Mg$_{2}$BeB$_{16}$H$_{28}$(100) slab in P4$_{2}$nm | ML-DFT-r2SCAN | ionization energy: 6.12 eV
ThO$_{2}$(111) (fluorite type) with a Ru(0001) overlayer | ML-r²SCAN+rVV10 (remark: this method failed a lab check) | work of separation W$_{sep}$: 1.38 J m⁻²